# Neural-network predictions for real and hypothetical materials

ZnTe/MgS on In0.3125Al0.6875As(001) by ML-HSE06+SOC -> estimated energy gap of MgS 4.34 eV
Ca2Cr (No. 12) by ML-DFT-r2SCAN -> mass density 2.21 g/cm^3